Estimates for ideal, clean interfaces

Formula  Method  Remark  Work of interfacial separation [J/m2]
tetragonal Bi<sub>2</sub>O<sub>2</sub>Te(112) grown on cubic Gd<sub>2</sub>Ti<sub>2</sub>O<sub>7</sub>(100)  surrogate r2SCAN+rVV10  -  0.96
tetragonal YSi<sub>2</sub>(001) grown on tetragonal HgI<sub>2</sub>(001)  surrogate r2SCAN+rVV10  this method failed a lab check: work of separation  0.36
cubic TiIr<sub>3</sub>(111) grown on cubic Pt(100)  surrogate r2SCAN+rVV10  -  4.93
orthorhombic SrRuO<sub>3</sub>(010) grown on hexagonal Be(0001)  surrogate r2SCAN+rVV10  -  3.32
Pm-3m TiRe(111) on Pnma GeSe(001)  surrogate r2SCAN+rVV10  this method failed a lab check: work of separation  2.86
cubic Ag(111) grown on cubic HoHg(110)  surrogate r2SCAN+rVV10  -  2.06
rhombohedral Bi<sub>2</sub>Se<sub>3</sub>(0001) grown on rhombohedral RbHoS<sub>2</sub>(0001)  surrogate r2SCAN+rVV10  -  0.25
cubic TiIr<sub>3</sub>(111) grown on rhombohedral La<sub>4</sub>Ti<sub>3</sub>O<sub>12</sub>(01-12)  surrogate r2SCAN+rVV10  this method failed a lab check: work of separation  1.81
cubic Sr<sub>3</sub>BiN(100) grown on SiO<sub>2</sub>(001) [P4<sub>1</sub>2<sub>1</sub>2]  surrogate r2SCAN+rVV10  -  3.1
cubic Rh<sub>2</sub>P(110) grown on cubic PrMg(110)  surrogate r2SCAN+rVV10  -  3.48
cubic TbZn(110) grown on hexagonal NbN(10-12)  surrogate r2SCAN+rVV10  -  3.74
tetragonal FePd(001) grown on cubic InAs(100)  surrogate r2SCAN+rVV10  this method failed a lab check: work of separation  2.73
orthorhombic Ti<sub>6</sub>Ge<sub>5</sub>(010) grown on orthorhombic CaSnO<sub>3</sub>(010)  surrogate r2SCAN+rVV10  this method failed a lab check: work of separation  2.81
cubic Pd<sub>3</sub>Sn(100) grown on orthorhombic BiInO<sub>3</sub>(110)  surrogate r2SCAN+rVV10  this method failed a lab check: work of separation  1.04
cubic LaSb(100) grown on tetragonal AlInAs<sub>2</sub>(100) [zincblende (110)]  surrogate r2SCAN+rVV10  this method failed a lab check: work of separation  0.7
cubic Pd(100) grown on hexagonal YCu<sub>5</sub>(10-10)  surrogate r2SCAN+rVV10  -  4.19